Compound & Space group & System & Method & Remark & Result \\
\hline
TiCdTeO$_6$ & P312 & (0001) face & ML-r2SCAN+U & - & ionization potential (IP) 7.3 eV \\
MnSiTe$_3$ bilayer & - & - & ML-r2SCAN+rVV10 & this method failed a lab check & W$_{sep}$ 0.29 J/m² \\
Al3In9Sb4Te12 & R3m & - & ML-r2SCAN and r2SCAN+rVV10 & - & ε$_{inf}$ 10 \\
RuHf$_5$Sb$_3$ & P6$_3$/mcm & - & ML-PBEsol with spin–orbit coupling & - & bulk resistivity at room temperature 116 micro-ohm cm \\
MgWO$_4$(010)/Ce(001) interface & - & - & ML-r2SCAN+rVV10 & this method failed a lab check & ideal work of separation 1.5 J/m² \\
AlBaGeF & P4/nmm & - & ML-r2SCAN & - & bulk resistivity at room temperature 71 micro-ohm cm \\
Si$_5$MgAs & P4/mmm & - & ML-r2SCAN & - & shear modulus μ 35 GPa \\
La9Fe4Ni6Ge11 & P3 & - & ML-r2SCAN & - & bulk modulus B$_0$ 83 GPa \\